Estimates, from a fitted model

For each compound: ML-estimated melting point [K]; ML-estimated formation enthalpy [eV atom⁻¹]; ML-estimated total thermal conductivity [W/(cm K)]; ML-estimated highest zone-centre phonon frequency [cm⁻¹]
YbCrS3 is 1600, -1.52, 0.0190, 359
PdCl₄ is 390, -0.41, 0.0326, 427
Rb₁.₇₄Cs₀.₂₆TeBr₆ is 960, -1.17, 0.00429, 203
Y₂Pt₂S₇ is 1500, -1.26, 0.068, 380
Pt₀.₉₃₁₂Pd₀.₀₃₈₈S₂ is 1300, -0.36, 0.62, 350
Rb₂Ge₃ is 860, -0.24, 0.0099, 273
CsSmCl₄ (space group P1̄, triclinic) is 970, -2.59, 0.0070, 251
La₃Al₅O₁₂ (space group Ia3̄d, cubic) is 2200, -3.63, 0.083, 860
K₃Er₂Cl₉ is 950, -2.49, 0.0116, 289
PI3O is 430, -0.61, 0.0080, 862
In₂Cu is 690, -0.08, 1.08, 169
Hf2Er is 2100, -0.10, 0.141, 145
Rb₃DyAg₃I₆Br₃ is 770, -1.28, 0.00215, 178
Cs₃LaF₆ is 1200, -3.49, 0.0089, 372
SbF₅ is 370, -2.26, 0.0257, 745
V₉O₁₀ is 2500, -2.33, 0.121, 471